Estimates, from a fitted model

# ML-estimated band gap [eV]; ML-estimated bulk modulus [GPa]; ML-estimated melting point [kelvin]
Rb3Y2Cl9: 6.5 17.4 1000
Cu0.665Ga0.5969In0.0381Ge0.36S2: 2.3 63 1200
GaV4O8: 0.56 214 1900
Ba4SbAuO: 0.8 33.7 1200
Tl4Ag9(SbS3)4: 1.8 25.3 740
BiZrO3: 2.5 134 1800
ReSeO: 1.0 146 1700
NbCu2.88Ag0.12Se4: 2.2 36.6 1300
Y0.99Eu0.01OBr: 5.7 42.3 1700
Na2Ce(PO4)2: 2.6 63 1200
SrHgSiS4: 3.2 43.6 1200
Be0.54Ni0.46TiO3: 2.7 189 1800
Y0.01Gd1.99SO2: 4.6 116 2400
BaTl4SnGe2S9: 2.2 23.8 930
MnS0.06Te1.94: 0.78 36.2 1100
Hf2Cr9Cu6Bi3S28: 0.70 80 1300
Sr2.4Ba0.6Zr2Se7 (I4/mmm, #139): 1.1 55 1600
Ge3Sb2S6: 1.7 24.9 840
Sm2CoRuO6: 0.60 167 1800
Ag2HgGeSe4: 1.0 47.0 990
Cs3Sb0.51Bi1.49Br9: 2.5 13.2 960
Ga0.97Hg0.03Sb0.9Te0.1: 0.68 56 930
CrFe2Bi2Cl15: 1.9 17.8 600
BaSiAg2Se4: 1.8 42.3 1200
Rb2TeS4: 2.2 16.0 700
Cd2SnGeAs4: 0.38 65 960
Mg2Ge0.77Si0.23 (Fm-3m, #225): 0.70 54 1300
InH9Br3N3: 3.9 18.1 560
NaZnAgS2 (P-3m1): 2.4 44.8 1100
Ba2AlVN4: 2.1 98 1900
Zn5Co0.99Pd0.01O6 (C2/m, #12): 3.3 153 1800
TlBi0.47Sb0.53Te2: 0.13 34.7 880